Compound; Space group; Theory; Remark; Highest zone-center phonon frequency [cm⁻¹]
H1 I2 K1; Pmn2₁; ML-r²SCANh; without LO-TO splitting; 1140
Be2GaPbI5Cl3; C2/c; ML-r²SCAN+rVV10; without LO-TO splitting; 628
Mo1 O13 Zr5; C2; ML-HSE06; without LO-TO splitting; 858
C₁₂H₁₃NO₂; P1; ML-r²SCAN; without LO-TO splitting; 3167
Ca3 Cu1 O4; P4₂/nmc; ML-r²SCAN; without LO-TO splitting; 575
Al1 O8 Ru1 Sr4; Cmmm; ML-r²SCAN; without LO-TO splitting; 777
Cl1 O4 Sm1 W1; C2/m; ML-r²SCAN; without LO-TO splitting; 998
Al1 Na3 O3; C2/m; ML-r²SCAN; without LO-TO splitting; 804
Zr2P2Se6; Cmc21; ML-HSEsol; without LO-TO splitting; 461
Zn3In3As3Pd13S6; R-3m; ML-r²SCAN+rVV10; without LO-TO splitting; 360
CeSe2S; P21/m; ML-r²SCAN+rVV10; without LO-TO splitting; 318
Y2Be2FeSi2O10; P21/c; ML-r²SCAN+U; without LO-TO splitting; 1029
MgHgS2; I-42d; ML-HSEsol; without LO-TO splitting; 355
As2 Cd1 Cu2 Ge1 O2; C2; ML-r²SCAN+rVV10; without LO-TO splitting; 587
S1 Se1 Sn2; P2₁/m; ML-r²SCAN+rVV10; without LO-TO splitting; 262
Nb4 O51 Ta8 Tc6; C2/c; ML-r²SCAN; without LO-TO splitting; 1069
Li1 O2 Tl1; R3̄m; ML-r²SCAN; without LO-TO splitting; 475
Hf3 La3 N10 Zn6; Amm2; ML-r²SCAN; without LO-TO splitting; 704
Ba1 Ge1 O5 Zr1; C2/c; ML-r²SCAN; without LO-TO splitting; 845
Zn3TeSe2; P3m1; ML-r²SCAN+rVV10; without LO-TO splitting; 226
Cd1 Se2 Sn1; I4̄2d; ML-HSEsol; without LO-TO splitting; 181
Mg1 N6 O6 Si6 Zn2; R3̄; ML-r²SCAN; without LO-TO splitting; 1098
CsDyCr2O8; P2/c; ML-r²SCAN; without LO-TO splitting; 1024
Pd3 Ti1; Pm3̄m; ML-r²SCAN; without LO-TO splitting; 211
C13H11N3O; P-1; ML-r²SCAN; without LO-TO splitting; 3248
Cs1 K7 La8 S16; P2₁/c; ML-r²SCAN+rVV10; without LO-TO splitting; 288
Co1 N4 Nb1 Sr3; P1̄; ML-r²SCAN+rVV10; without LO-TO splitting; 828
Bi3AsO7; P-1; ML-r²SCAN; without LO-TO splitting; 757
B2 Mg1 O5 Sr1; C2; ML-r²SCAN; without LO-TO splitting; 1426
B3 Ba5 F1 O9; Pnma; ML-r²SCAN; without LO-TO splitting; 1303
RhPO4; I41/a; ML-r²SCAN; without LO-TO splitting; 1073
Cl3 Cs2 I1 Pd1; Amm2; ML-r²SCAN+rVV10; without LO-TO splitting; 314